Estimated by a model fitted to DFT

[surrogate r2SCAN+rVV10] Au(111) on GaF3(10-14) (remark: this method failed a lab check: work of separation): W_sep = 0.47 J/m²
[surrogate r2SCAN+rVV10] ZrSi2(001) on CaTiO3(001) (remark: this method failed a lab check: work of separation): W_sep = 1.29 J/m²
[surrogate r2SCAN+rVV10] Cmc21 Rb2S3(100) on Fd-3m La2Hf2O7(110): W_sep = 0.5 J/m²
[surrogate r2SCAN+rVV10] PaAs(100) on Ti3Al(0001): W_sep = 2.9 J/m²
[surrogate r2SCAN+rVV10] Fm-3m Cu(100) on Pm-3m TmAu(110): W_sep = 2.84 J/m²
[surrogate r2SCAN+rVV10] AlTi4N3(0001) on Ti5Si3(10-10): W_sep = 4.68 J/m²
[surrogate r2SCAN+rVV10] TaNi3(010) on PtCoO2(11-20): W_sep = 3.6 J/m²
[surrogate r2SCAN+rVV10] CuTe(001) on Ta2Ni(211): W_sep = 2.13 J/m²
[surrogate r2SCAN+rVV10] I4/mcm Zr2Si(001) on Fm-3m HfC(100): W_sep = 3.41 J/m²
[surrogate r2SCAN+rVV10] Pm-3n Nb3Ge(111) on P4/ncc Sr3SiO5(101) (remark: this method failed a lab check: work of separation): W_sep = 1.99 J/m²
[surrogate r2SCAN+rVV10] Al(100) on Na2PtO2(011) (remark: this method failed a lab check: work of separation): W_sep = 0.61 J/m²
[surrogate r2SCAN+rVV10] I4/mcm Nb5Ge3(110) on R3m RbIO3(11-20) (remark: this method failed a lab check: work of separation): W_sep = 3.27 J/m²